Estimates, from a fitted model

ML-estimated C44 [GPa]
TiIrRh, 140
BiI2.7Br0.3, 8
MgAs, 26
Mg0.9Li0.1, 19
MnNNi2, 75
Ru2CrGe0.85Si0.15 (Fm-3m), 140
O0.4B0.4Co6.32V0.88, 120
CdH2, 14
TeC, 12
MgIn0.99Ge0.01, 14
GdIr, 46
BaCd, 17
Yb0.5Y0.5, 25
Nb0.75Zr0.25C0.91, 180
NiIF, 8.0
TlCdInHgTe4, 14